Properties predicted by machine learning for real and hypothetical materials (not calculations)

[an ML model of the study of adsorption in HSE06 (starting from r2SCAN's structures)] Ba2Sn3O8 (C2/m), (010) surface: adsorption energy of H2O by HSE06 = -0.97 eV
[ML-r2SCAN+rVV10 with HSE06 band edges] cubic CsPbBr3 (110)/V2MoO8 (010) heterointerface: valence offset (film less substrate) = 2.25 eV
[ML-r2SCAN with HSE06 band edges] CeTh2N4 (Pbam), interstitial N (remark: further charges may be stable): transition level above valence band (+1/0) = 0.84 eV
[ML-DFT (r2SCAN)] KRb2Ge3 (P-43n): predicted band gap = 1.46 eV